Surrogate-model predictions

When the Ge<sub>Al</sub>-Ni<sub>i</sub> complex in AlN is calculated with surrogate HSE06, the binding energy (positive if they attract) (between neutral defects) is 0.86 eV.
When interstitial H next to interstitial N in cubic Y2O3 in Ia-3 is calculated with ML-estimated HSE06, the binding energy (positive if they attract) (H_i(+1) + N_i(+1) → H_i–N_i(+2)) is 0 eV.
When the Zn<sub>Si</sub>-K<sub>i</sub> complex in β-Si<sub>3</sub>N<sub>4</sub> is calculated with ML-estimated HSE06, the binding energy (positive if they attract) (Zn_Si(0) + K_i(+1) → Zn_Si–K_i(+1)) is 0.62 eV.
We ran surrogate HSE06 on the Mn<sub>Si</sub>-H<sub>i</sub> complex in Si and found that its binding energy (positive if they attract) (Fermi level at mid-gap) is 1.05 eV.
When the Be<sub>Ge</sub>-Sb<sub>Si</sub> complex in zincblende SiGe (ordered mixed crystal) is calculated with surrogate HSE06, the binding energy (positive if they attract) (between neutral defects) is 2.11 eV.
We ran ML-HSE06 on Ca on Zn's site next to Re on Zn's site in ZnTe in F-43m and found that its binding energy (positive if they attract) (Ca_Zn(0) + Re_Zn(0) → Ca_Zn–Re_Zn(0)) is 0.11 eV.
When the As<sub>Si</sub>-S<sub>C</sub> complex in 4H-SiC in P6<sub>3</sub>mc is calculated with ML-estimated HSE06, the binding energy (positive if they attract) (As_Si(+1) + S_C(+2) → As_Si–S_C(+3)) is -1.49 eV.
We ran ML-predicted HSE06 on the Be<sub>Zr</sub>-O<sub>Zr</sub> complex in monoclinic ZrO<sub>2</sub> and found that its binding energy (positive if they attract) (Be_Zr(-2) + O_Zr(0) → Be_Zr–O_Zr(-2)) is 0.82 eV.
We ran surrogate HSE06 on interstitial Co next to interstitial Na in zinc-blende AlAs in F-43m and found that its binding energy (positive if they attract) (Co_i(+1) + Na_i(+1) → Co_i–Na_i(+2)) is -0.26 eV.
We ran ML-HSE06 on the Be<sub>B</sub>-Na<sub>i</sub> complex in cubic BN in F-43m and found that its binding energy (positive if they attract) (Be_B(-1) + Na_i(+1) → Be_B–Na_i(0)) is 1.15 eV.
We ran ML-estimated HSE06 on Al on Hf's site next to Cu on Hf's site in HfO2 in Pca21 and found that its binding energy (positive if they attract) (between neutral defects) is 1.27 eV.
We ran surrogate HSE06 on the Hf<sub>Zn</sub>-Cl<sub>i</sub> complex in zincblende ZnS in F-43m and found that its binding energy (positive if they attract) (Fermi level at the conduction band's bottom) is 0.57 eV.
We ran surrogate HSE06 on Be on Al's site next to In on La's site in rhombohedral LaAlO3 in R-3c and found that its binding energy (positive if they attract) (Be_Al(+1) + In_La(0) → Be_Al–In_La(+1)) is 0.32 eV.
We ran estimated HSE06 on the Zn<sub>Si</sub>-Vac<sub>Si</sub> complex in α-quartz SiO<sub>2</sub> and found that its binding energy (positive if they attract) (Fermi level at mid-gap) is 1.55 eV.
When Ge on Ga's site next to Zn on Ga's site in beta-Ga2O3 in C2/m is calculated with ML-estimated HSE06, the binding energy (positive if they attract) (between neutral defects) is 3.72 eV.
We ran ML-estimated HSE06 on the Cu<sub>Sn</sub>-Cu<sub>i</sub> complex in alpha-SnO in P4/nmm and found that its binding energy (positive if they attract) (Cu_Sn(0) + Cu_i(+1) → Cu_Sn–Cu_i(+1)) is 0.45 eV.